Estimates from a network trained on simulations for possibly hypothetical materials (not calculations).

Task: estimate the ML-r2SCAN result for the (102) surface of PtCu3Zn4 (space group Pmma).
Answer: vacuum work function 4.59 eV

Task: estimate the ML-HSE06+SOC result for the interface of In0.4375Al0.375Ga0.1875As with InAs (substrate: In0.5Al0.5As(001)) (remark: this method failed a lab check).
Answer: barrier height for holes going from the first layer to the second layer -0.34 eV

Q: What does ML-r2SCAN give for Ti2GaAl2 (space group P4/m)?
A: The unscreened plasma frequency is 3.24 eV.

Task: estimate the ML-DD-RSH-CAM result for tantalum on the zirconium site in ZrTaO3F3 (space group Pnma) (remark: further charges may be stable).
Answer: (+/0) donor level above the valence band 6.05 eV